{"compound": "tetragonal CaCo2Ga2B", "space_group": "P4/mmm, no. 123", "method": "ML-r2SCAN", "plasma energy ħω_p [eV]": 3.35}
{"compound": "Si1−xGex (x = 0.90625)/Si1−xGex (x = 0.6875) heterojunction, (001) orientation, at the in-plane lattice constant of Ge0.9Sn0.1", "method": "ML-HSE06 with spin–orbit coupling", "remark": "this method failed a lab check", "valence band offset E_v(Si0.09375Ge0.90625) − E_v(Si0.3125Ge0.6875) [eV]": 0.11}
{"compound": "monoclinic Ge2TeS", "space_group": "P21/m, no. 11", "system": "evaluated at temperature T = 300 K", "method": "ML-r2SCAN+rVV10", "κ_L (isotopically pure) [W/m·K]": 1.75}
{"compound": "monoclinic TaSi15B8P8", "space_group": "C2, no. 5", "system": "Mg(Ta) center", "method": "ML-DD-RSH-CAM", "remark": "further charges may be stable", "charge-state transition level (+1/0) referenced to the VBM [eV]": 0.12}
{"compound": "hexagonal ZrBe3C3", "space_group": "P63/mmc, no. 194", "method": "ML-PBEsol", "ΔH_f [eV/atom]": -0.27}
{"compound": "tetragonal TiGa3(001) contact on cubic BaO(100), coincidence cell 2", "method": "ML-r2SCAN+rVV10 with HSE06 band edges", "remark": "this method failed a lab check", "Schottky barrier height for electrons [eV]": 0.17}
{"compound": "In2C2O7", "space_group": "C2/m", "method": "ML-r2SCAN", "ε_∞": 3.26}
{"compound": "monoclinic Ca2NiIO6", "space_group": "P21/c, no. 14", "method": "ML-r2SCAN+U", "shear modulus G [GPa]": 62}
{"compound": "tetragonal SrGa2Mg2", "space_group": "I4/mmm, no. 139", "system": "(001) surface", "method": "ML-r2SCAN", "electron work function [eV]": 2.61}
{"compound": "tetragonal K4GeSe4", "space_group": "P-421c, no. 114", "method": "ML-r2SCAN+rVV10", "average lattice thermal conductivity κ_L at room temperature without isotope scattering (Boltzmann transport equation, r2SCAN) [W/m·K]": 0.63}
{"compound": "hexagonal Sc9TiAl2Cu6Ru4", "space_group": "P63/mmc, no. 194", "method": "ML-r2SCAN", "plasma energy ħω_p [eV]": 2.05}
{"compound": "trigonal Y2Si6Al", "space_group": "P-3m1, no. 164", "method": "ML-r2SCAN", "predicted electronic band gap [eV]": 0.00}
{"compound": "tetragonal Rb4Au3Br", "space_group": "P4/mmm, no. 123", "method": "ML-HSE06", "predicted electronic band gap [eV]": 1.47}
{"compound": "K2(NO3)(N3)", "space_group": "P-421m", "method": "ML-r2SCAN+rVV10", "average electron effective mass [m_0]": 10.3}
{"compound": "orthorhombic C10H10N6", "space_group": "Pnma, no. 62", "method": "ML-r2SCAN+rVV10 and HSE06", "ε_∞": 2.81}
{"compound": "fcc Al(111) grown on monoclinic MgMoO4(010)", "method": "ML-r2SCAN+rVV10", "remark": "this method failed a lab check", "work of separation per unit area [J m-2]": 0.54}